Surrogate-model predictions for possibly hypothetical materials (not first-principles results):

ML-r²SCAN+rVV10 run on Pnma IrGe(001) on P63/mmc AuSn(0001) (remark: this method failed a lab check) finished: W_sep = 2.1 J/m^2
ML-r²SCAN+rVV10 run on film of tetragonal V5Si3(110) on cubic SrTiO3(110), lattice match 2 (remark: this method failed a lab check) finished: W_sep = 2.2 J/m^2
ML-r²SCAN+rVV10 run on film of rhombohedral SrSn2As2(0001) on rhombohedral MgAl2Se4(0001) (remark: this method failed a lab check) finished: W_sep = 0.2 J/m^2
ML-r²SCAN+rVV10 run on film of cubic IrP3(110) on cubic ZrN(100) (remark: this method failed a lab check) finished: W_sep = 2.2 J/m^2
ML-r²SCAN+rVV10 run on Im-3m Ta(110) on Fm-3m HfC(100) (remark: this method failed a lab check) finished: W_sep = 3.7 J/m^2
ML-r²SCAN+rVV10 run on film of hexagonal CdS(10-10) on cubic Ge(100) (remark: this method failed a lab check) finished: W_sep = 1.0 J/m^2
ML-r²SCAN+rVV10 run on film of monoclinic Ni3Sn4(100) on tetragonal CaGeN2(001) (remark: this method failed a lab check) finished: W_sep = 2.4 J/m^2
ML-r²SCAN+rVV10 run on film of cubic TlBr(100) on rhombohedral RbLaO2(10-11), lattice match 2 (remark: this method failed a lab check) finished: W_sep = 0.5 J/m^2
ML-r²SCAN+rVV10 run on I41/amd TiO2(101) on F-43m BAs(110) (remark: this method failed a lab check) finished: W_sep = 1.0 J/m^2
ML-r²SCAN+rVV10 run on film of cubic CaTe(100) on orthorhombic Ba2ZnSb2(010) (remark: this method failed a lab check) finished: W_sep = 0.6 J/m^2
ML-r²SCAN+rVV10 run on film of SiC(110) (F-43m) on orthorhombic Mg2PN3(100) (remark: this method failed a lab check) finished: W_sep = 1.9 J/m^2
ML-r²SCAN+rVV10 run on film of hexagonal LaGa2(10-11) on trigonal CaMg2N2(10-11) (remark: this method failed a lab check) finished: W_sep = 0.9 J/m^2
ML-r²SCAN+rVV10 run on film of cubic HoTl(111) on cubic AlAs(100) (remark: this method failed a lab check) finished: W_sep = 2.1 J/m^2
ML-r²SCAN+rVV10 run on film of hexagonal LaSeF(10-10) on monoclinic La2SiO5(100) (remark: this method failed a lab check) finished: W_sep = 0.9 J/m^2
ML-r²SCAN+rVV10 run on film of hexagonal InN(11-20) on monoclinic Lu2SiO5(11-1) (remark: this method failed a lab check) finished: W_sep = 1.4 J/m^2
ML-r²SCAN+rVV10 run on film of cubic PrN(100) on trigonal BaMg2Bi2(0001) (remark: this method failed a lab check) finished: W_sep = 1.0 J/m^2
ML-r²SCAN+rVV10 run on film of tetragonal InPS4(100) on cubic BAs(111)B (remark: this method failed a lab check) finished: W_sep = 0.9 J/m^2
ML-r²SCAN+rVV10 run on film of cubic CoSi(110) on tetragonal Pt2Si(112) (remark: this method failed a lab check) finished: W_sep = 3.0 J/m^2
ML-r²SCAN+rVV10 run on I4/mmm Bi2O2Se(112) on P63mc PbI2(0001) [4H polytype] (remark: this method failed a lab check) finished: W_sep = 0.3 J/m^2
ML-r²SCAN+rVV10 run on R-3m Bi(01-12) on Pnnm OsAs2(001) (remark: this method failed a lab check) finished: W_sep = 1.5 J/m^2
ML-r²SCAN+rVV10 run on film of hexagonal AuSn(0001) on TbOF(0001) (R-3m) (remark: this method failed a lab check) finished: W_sep = 0.4 J/m^2
ML-r²SCAN+rVV10 run on film of orthorhombic PtGe(101) on orthorhombic OsAs2(101) (remark: this method failed a lab check) finished: W_sep = 2.5 J/m^2
ML-r²SCAN+rVV10 run on film of cubic TiN(100) on tetragonal Ba2OTe(001) (remark: this method failed a lab check) finished: W_sep = 0.5 J/m^2
ML-r²SCAN+rVV10 run on film of trigonal CaMg2As2(10-11) on rhombohedral Ba2NF(0001) (remark: this method failed a lab check) finished: W_sep = 0.8 J/m^2
ML-r²SCAN+rVV10 run on Fm-3m TaN(100) on Pnnm RuAs2(001) (remark: this method failed a lab check) finished: W_sep = 2.5 J/m^2
ML-r²SCAN+rVV10 run on Imm2 Cu2GeTe3(121) on R3m MoS2(0001) (remark: this method failed a lab check) finished: W_sep = 0.2 J/m^2
ML-r²SCAN+rVV10 run on Fm-3m VN(100) on Fm-3m CaO(100), fit 2 (remark: this method failed a lab check) finished: W_sep = 0.7 J/m^2
ML-r²SCAN+rVV10 run on film of cubic LaAlO3(110) on cubic ScRh3(111) (remark: this method failed a lab check) finished: W_sep = 2.3 J/m^2
ML-r²SCAN+rVV10 run on film of orthorhombic GeSe(001) on cubic K2Se(110) (remark: this method failed a lab check) finished: W_sep = 0.5 J/m^2
ML-r²SCAN+rVV10 run on film of tetragonal Y2BiO2(001) on cubic CdS(110) (remark: this method failed a lab check) finished: W_sep = 2.1 J/m^2
ML-r²SCAN+rVV10 run on film of cubic Pt(100) on cubic LaZn(110) (remark: this method failed a lab check) finished: W_sep = 4.5 J/m^2
ML-r²SCAN+rVV10 run on film of tetragonal CoSn2(110) on 4H SiC(0001)A (remark: this method failed a lab check) finished: W_sep = 2.8 J/m^2